Estimates, from a fitted model

compound | ML-estimated characteristic Debye temperature [kelvins]
Ni2Co3Tb is 352
Fe23C6 is 400
SnF0.04O1.96 (Pbcn, orthorhombic) is 528
TlFe2Se2 is 167
Cr2K3Br9 is 152
Pt5Al2Ta is 277
Pt7Mg4Ge6 is 256
ZrPd3As5 is 296
Y2BAl14 is 451
CoFeScGe is 507
Fe2.84Ba0.08Si1.02Te2 (P63/mmc, hexagonal) is 237
NbV2 is 319
MgSiPd2 is 295
EuMo2 is 240
YAsPd (Pnma, orthorhombic) is 298
CeNi0.752Pd0.048Sb2.03 is 243
LuCo2Os3 is 283
LaNi2P0.31Ge1.69 is 325
TlAl2O2 is 286
Ba6ZrO8 is 311
RbCr2Te3.92S0.08 is 164
Pt0.13Ru0.87 is 497
TiScAs (I4/mmm, tetragonal) is 376
TeFeGe is 273